| Formula | Symmetry | Method | Result |
|---|---|---|---|
| Lu2S6O21 | P-1 | ML-r2SCAN | formation enthalpy -1.83 eV/atom |
| intermetallic Mg6Ni | P-1 | ML-r2SCAN | predicted VBM–CBM gap 0.00 eV |